Approximate values from a learned model for materials that may not exist (not calculations)

With ML-r²SCAN, we obtain for Sc2ZnGa3FeRu6 in P4/mmm, no. 123 an estimated band gap E_g of 0.00 eV.
With ML-r²SCAN, we obtain for Be7HgPo6Te2 in C2 an estimated band gap E_g of 1.74 eV.
With ML-r²SCAN, we obtain for CTeSe2 in P1, no. 1 an estimated band gap E_g of 0.52 eV.
Calculations on Sr8Cu2O9 in C2/m with ML-r²SCAN yield an estimated band gap E_g of 2.43 eV.
Calculations on C41H35FeNP2 in P1, no. 1 with ML-r²SCAN+rVV10 yield an estimated band gap E_g of 2.56 eV.
With ML-r²SCAN, we obtain for Cd2Ga2S5 in P1 an estimated band gap E_g of 2.33 eV.
Calculations on SnWO4 in Pnna with ML-r²SCANh yield an estimated band gap E_g of 2.15 eV.
With ML-r²SCAN+rVV10, we obtain for RbSr4Co8GaGe7 in C2/m, no. 12 an estimated band gap E_g of 0.00 eV.